compound & space group & case & functional & remark & ΔEf(q = +1) with the Fermi energy at the VBM [eV] \\
\hline
AgCu3O2 & R-3m & Mn on Cu's site, in the growth that favours it most & ML-r2SCAN with HSE06 band edges & further charges may be stable & 1.27 \\